formula & symmetry & case & method & result \\
\hline
CsNH2SO3 & Pbcm & (100) surface, from the bulk band edges & ML-DFT-HSE06 & VBM depth below vacuum 7.5 eV \\
La2RhIr3P4 & P-4m2, #115 & - & ML-DFT-r2SCAN & shear modulus G 79 GPa \\
Fe2Co3Sn & P-3m1, #164 & - & ML-DFT-r2SCAN & estimated E_gap 0.0 eV \\
C3H6Y5P5O20 & P2_1, #4 & - & ML-HSEsol & estimated E_gap 6.6 eV \\